Fr5RbBaCdAsH7 (space group R3m)
functional: ML-HSE06 hybrid DFT
estimated band gap E_g: 1.88 eV

MgCd3Te3Se (space group Pna21)
functional: ML-GW (G0W0 from HSE06)
estimated band gap E_g: 2.51 eV

CaSnS2 (space group P4/nmm)
functional: ML-HSE06 hybrid DFT
estimated band gap E_g: 0.65 eV

NbSeS (space group R3m)
functional: ML-HSE06 hybrid DFT
estimated band gap E_g: 0.00 eV

Pr2(CN2)NF (space group Cmmm)
functional: ML-HSE06 hybrid DFT
remark: 4f levels left out
estimated band gap E_g: 2.63 eV

Al12Si4C13 (space group Pba2)
functional: ML-HSE06 hybrid DFT
estimated band gap E_g: 2.05 eV

Tl(NH3)2F (space group C2/c)
functional: ML-HSE06 hybrid DFT
estimated band gap E_g: 4.39 eV

Al8B4P3N9 (space group P-3m1)
functional: ML-HSE06 hybrid DFT
estimated band gap E_g: 2.00 eV

Ba3Mn2La2As2O5 (space group I4/mmm)
functional: ML-HSE06 hybrid DFT
estimated band gap E_g: 1.47 eV

Co2AlRh3S8 (space group R3m)
functional: ML-HSE06 hybrid DFT
estimated band gap E_g: 1.09 eV

Nb18In3Sn2Bi (space group P63/mmc)
functional: ML-HSE06 hybrid DFT
estimated band gap E_g: 0.00 eV

La[B(OH)4](NbO4)·H2O (space group P-1)
functional: ML-HSE06 hybrid DFT
estimated band gap E_g: 5.25 eV

Rb2PbO3 (space group Cmcm)
functional: ML-HSE06 hybrid DFT
estimated band gap E_g: 2.78 eV

AgRhF4 (space group P4/mmm)
functional: ML-G0W0 from HSE06 with spin-orbit coupling
estimated band gap E_g: 3.83 eV

BiInO3 (bismuth indate) (space group Pnma)
functional: ML-HSE06 hybrid DFT
estimated band gap E_g: 3.78 eV

Mg2Cu5O7 (space group Cc)
functional: ML-HSE06 hybrid DFT
estimated band gap E_g: 2.87 eV

Na3MgZrNb3W4O24 (space group Pmm2)
functional: ML-HSE06 hybrid DFT
estimated band gap E_g: 3.20 eV

Li2MnZr6Cl15 (space group I4/mmm)
functional: ML-HSE06 hybrid DFT
estimated band gap E_g: 1.87 eV

YIn6B3O15 (space group P-3m1)
functional: ML-GW (G0W0 from r2SCAN)
estimated band gap E_g: 4.17 eV

SrSbAsO6 (space group C2/c)
functional: ML-HSE06 hybrid DFT
estimated band gap E_g: 5.00 eV

Rb2Si2Ni2BC3N7 (space group R-3)
functional: ML-HSE06 hybrid DFT
estimated band gap E_g: 2.55 eV

NaLaZr2N4 (space group Cmcm)
functional: ML-HSE06 hybrid DFT
estimated band gap E_g: 1.18 eV

K3Na3Bi2 (space group P4/nmm)
functional: ML-HSE06 hybrid DFT
estimated band gap E_g: 0.42 eV

GaH10W4C8I3N2 (space group P-1)
functional: ML-HSE06 hybrid DFT
estimated band gap E_g: 1.62 eV

Ba3Y6Zn12GaSi14 (space group Pm)
functional: ML-HSE06 hybrid DFT
estimated band gap E_g: 0.00 eV

BAl4Sb5 (space group Imm2)
functional: ML-GW (G0W0 from r2SCAN)
estimated band gap E_g: 1.52 eV

Cs3CuU4V4O24 (space group P1)
functional: ML-HSE06 hybrid DFT
estimated band gap E_g: 2.51 eV

CoBiO3 (space group P6322)
functional: ML-HSE06 hybrid DFT
estimated band gap E_g: 2.56 eV

LiCr2AgPd2O8 (space group Pnma)
functional: ML-HSE06 hybrid DFT
estimated band gap E_g: 1.71 eV

KAc(SO4)2 (space group Cmm2)
functional: ML-HSE06 hybrid DFT
estimated band gap E_g: 7.53 eV

LiTaGa2 (space group P4/mmm)
functional: ML-HSE06 hybrid DFT
estimated band gap E_g: 0.00 eV

K2Ba3Br8 (space group C2)
functional: ML-HSE06 hybrid DFT
estimated band gap E_g: 5.66 eV